Estimates, from a fitted model

# ML-estimated formation enthalpy [eV/atom]; ML-estimated mean atomic volume [Å³ per atom]; ML-estimated polycrystalline shear modulus [gigapascals]; ML-estimated coefficient of thermal conductivity [W/(m K)]
HfSn2O6: -2.59, 12.0, 106, 26.9
Be₀.₉₅Zn₀.₀₅Br₂: -1.24, 27, 7.5, 2.01
Mn₄Al: -0.17, 13.0, 70, 10.0
Pr₄CaAl: -0.20, 33, 15.7, 2.18
As₂PdS₆: -0.18, 21, 15.2, 7.5
WSeO₅: -1.60, 14.1, 25.9, 2.13
Zr₃N₂: -1.63, 14.4, 106, 20.7
Nd₃LuV₃H₉O₁₈: -2.36, 11.1, 31.5, 1.64
manganese diphosphide: -0.46, 13.3, 130, 13.6
CdAg₁₅Bi₃I₂O₁₈: -0.51, 15.7, 17.4, 0.496
Al₀.₉₈B₀.₀₂As: -0.56, 22, 43.4, 40.2
W₂CO₄: -1.59, 11.3, 77, 7.3
Mo₂.₄Pt₁.₆: -0.25, 15.3, 113, 17.4
BiH3: 0.28, 16.3, 7.4, 4.12
Ca₂Ni: -0.11, 29, 13.2, 27.7
LuCu₃S₄: -0.89, 17.9, 26.0, 6.1